A fitted model's guesses for materials that may not exist.

crystal	symmetry	functional	mean interband ε2 from 800 to 2500 nm
Zr2AlZn4Ni2 intermetallic	R-3m	ML-DFT-r2SCAN	37.6
Mg2Ni3Pt3 intermetallic	Pmmm	ML-DFT-r2SCAN	43.8
GeScSi	Imma	ML-DFT-r2SCAN	37.7
Ga6MoIn5 intermetallic	Cmmm	ML-DFT-r2SCAN	68.1
Sc3RuIr2	P-3m1	ML-DFT-r2SCAN	21.2
In2Ga6Ge (indium gallium germanide)	P-3m1	ML-DFT-r2SCAN	96.6
LaIrGe (lanthanum iridium germanide)	Pnma	ML-DFT-r2SCAN	31.5
AgAu3Ge3Po9Sr4	Pm	ML-DFT-r2SCAN	8.4
BaAu4Al3	P4/mmm	ML-DFT-r2SCAN	40.0
CaScAlAgIr4	P-62m	ML-DFT-r2SCAN	44.0
Hf7Ga14GeC14	Cmmm	ML-DFT-r2SCAN	18.1
Al6Ca3Ge4Ir2Sr3	P-62m	ML-DFT-r2SCAN	14.1